Surrogate-model predictions (not first-principles results)

ScInS$_3$ (102) [Pnma], from the bulk band edges
functional: ML-r2SCAN+rVV10
VBM depth below vacuum: 6.6 eV

cubic BP(110) on trigonal MgBe$_2$N$_2$(10$\bar{1}$1)
functional: ML-r2SCAN+rVV10 with HSE06 band edges
valence band offset E$_v$(BP) − E$_v$(MgBe$_2$N$_2$): -0.1 eV

Y$_3$BO$_3$N$_2$ [R3m]
functional: ML-TASK
predicted electronic band gap: 4.0 eV

CrSi2-type TaGe$_2$(0001) grown on rhombohedral NaYS$_2$(0001)
functional: ML-r2SCAN+rVV10
remark: this method failed a lab check
ideal work of separation (W$_{sep}$): 0.5 J m⁻²

Zr8P3Ga4 [C2/m], neutral Ga vacancy, Ga-rich
functional: ML-r2SCAN
energy of formation: 2.5 eV

a-Ba$_{0.9}$Lu$_{0.1}$O$_{1.05}$/SiGe
functional: ML-r2SCAN with hybrid band edges
remark: a learned potential made the glass; this method failed a lab check
conduction band offset E$_c$(Ba$_{0.9}$Lu$_{0.1}$O$_{1.05}$) − E$_c$(SiGe): 1.1 eV

Al$_3$Zn$_5$Ca$_2$ [P6$_3$/mmc]
functional: ML-r2SCAN
bulk modulus K: 64 GPa

In$_3$Li$_3$N$_4$ (213) [I$\bar{4}$2m]
functional: ML-r2SCAN
specific surface energy: 1.3 J m⁻²